Surrogate-model predictions for known or invented materials

| crystal | theory | remark | result |
|---|---|---|---|
| SrHf0.5Ti0.5O3/PbZr0.5Ti0.5O3 on SrHfO3(001) | an ML model of a dielectric-dependent hybrid + SOC | this method failed a lab check | CBO (PbZr0.5Ti0.5O3 relative to SrHf0.5Ti0.5O3) -0.40 eV |
| PbTiO3/AgSbO3 heterojunction on PbSnO3(001) | an ML model of a dielectric-dependent hybrid + SOC | this method failed a lab check | VBO (PbTiO3 relative to AgSbO3) 0.43 eV |